None of the values below was calculated or measured; each is a machine-learned estimate of what the named method would yield. Some random noise has been added.

Result for a single Ni interstitial sitting between the Na (bcc) film and the SiGe(110) surface (remark: an idealized interface), ML-estimated r2SCAN level, segregation energy per dopant atom: -0.7 eV.
According to ML-estimated r2SCAN, the best-site segregation energy for a substitutional Al atom at the junction of Ti2AlN (MAX phase) and Si(110) (remark: an idealized interface) equals about -1.2 eV.
The table lists the ML-estimated r2SCAN bulk-to-interface segregation energy for the Se-on-Ge substitution at the Ge(001) face beneath a layer of CaSi (remark: an idealized interface) as -4.71 eV.
Our ML-estimated r2SCAN estimate of the bulk-to-interface segregation energy for Mg substituting for Si at an interface site in the NiB/Si(001) stack (remark: an idealized interface) is -2.2 eV.
The interfacial segregation energy (energy at the preferred interface site, taking the semiconductor interior as zero) obtained with ML-estimated r2SCAN for Sn at a site normally held by Si at the SiGe(001) face beneath a layer of ScGe (CrB type) (remark: an idealized interface) is -0.1 eV.
Using ML-estimated r2SCAN, we find that the bulk-to-interface segregation energy for an interstitial Zr atom placed at the Yb-on-SiGe(110) interface (remark: an idealized interface) is -1.19 eV.
With the ML-estimated r2SCAN functional, the bulk-to-interface transfer energy (dopant energy at the best interface site minus that in the semiconductor) for interstitial N at the Sc5Si3/SiGe(001) interface (remark: an idealized interface) works out to -2.4 eV.
